1. Si₂₂.₈Al₁₀.₉Ti₁.₄O₆₄.₉ glass: ML-r²SCAN (remark: a learned potential made the glass) ΔE_form -2.97 eV atom⁻¹
2. La₁₉.₃Ta₈.₈Sn₇O₆₄.₉ glass: ML-r²SCAN+rVV10 (remark: a learned potential made the glass) dens. 6.84 g/cm³
3. (001)-oriented tetragonal Ca-Pd compound Ca₂Pd surface (space group #140): ML-r²SCAN surface energy 0.71 J/m²
4. FeNiW2Se6 (space group I-42d): ML-r²SCAN mh* 2.26 mₑ
5. Ca₃₆.₉Mg₇.₆Y₆.₁O₄₁N₈.₄ glass: ML-r²SCAN with HSE06's shift (remark: a learned potential made the glass; this method failed a lab check) predicted Eg (Tauc) 3.13 eV
6. orthorhombic zinc aluminum telluride (ZnAl₂Te₄) (space group #31): ML-r²SCAN+D4 predicted bandgap energy 1.73 eV
7. crystalline NbRu/a-Al₂O₃ gate stack, interfacial oxygen 2 nm⁻²: ML-r²SCAN (remark: a learned potential made the glass; this method failed a lab check) effective work function 4.36 eV
8. rutile RuO₂(100) on top of orthorhombic Ba₂ZnSb₂(110), coincidence cell 2: ML-r²SCAN+rVV10 (remark: this method failed a lab check) interfacial work of separation 1.47 J/m²
9. 1L-α-In₂Se₃ (octahedral In down)/Ir(111) interface: ML-r²SCAN+rVV10 with HSE06 band edges (remark: this method failed a lab check) n-type Schottky barrier -0.28 eV
10. 1L-ZrSe₂/Hf(101̄0) interface: ML-r²SCAN+rVV10 with HSE06 band edges (remark: this method failed a lab check) n-type Schottky barrier 0.40 eV
11. amorphous Ga35Te5Se60: ML-r²SCAN with HSE06's shift (remark: a learned potential made the glass; this method failed a lab check) predicted Eg (Tauc) 1.57 eV
12. Ta(110)–Nb-terminated Nb₂AlC(0001) interface: ML-r²SCAN+rVV10 (remark: this method failed a lab check) interfacial work of separation 5.22 J/m²
13. monoclinic PbBiO(PaO₄) (space group #4): ML-r²SCAN formation energy per atom -2.39 eV atom⁻¹
14. MgMnP2O7 (space group P21/c), (011) surface, from the bulk band edges: ML-HSE06 valence band maximum below the vacuum level 7.55 eV
15. rhombohedral W-Ni compound W₄Ni (space group #148): ML-r²SCAN predicted bandgap energy 0.00 eV
16. rocksaline MgMoN₂(101̄2)/cubic SrO(100) interface: ML-r²SCAN+rVV10 with HSE06 band edges valence-band offset (MgMoN₂ minus SrO) 2.52 eV